{"formula": "monoclinic InGa8Re8Si7", "sg": "C2/m", "xc": "ML-r2SCAN meta-GGA", "predicted band gap [eV]": 0.00}